Neural-network predictions for materials that may not exist (not calculations):

- orthorhombic ordered Ta0.5Nb1.5Mo2O11 [Imm2]: ML-DFT (r2SCAN) (remark: without LO-TO splitting) highest optical phonon frequency at Γ 1029 cm⁻¹